Estimates, from a fitted model

For each compound: ML-estimated energy of formation [eV/atom]; ML-estimated compression modulus [gigapascals]; ML-estimated room-temperature thermal conductivity [W/mK]; ML-estimated volume per atom [Å³/atom]; ML-estimated highest Γ-point phonon frequency [cm⁻¹]
MnTl7PbBr11 = -0.9 20.0 0.30 33 144
FeF4 = -2.0 18.5 2.8 12.9 675
ordered BaSr2.5Ca0.5ZrO6 = -3.3 98 1.3 16.2 681
TbO4 = -2.0 64 3.0 12.9 1013
CoRe2 (P6_3/mmc) = -0.05 330 32 13.4 243
In2Pd (Fm-3m) = -0.48 91 100 21 154
Cl3HgK (Pm-3m) = -1.4 28.0 2.9 29 235
Eu6InAgPb6O23 = -2.1 154 2.2 14.0 637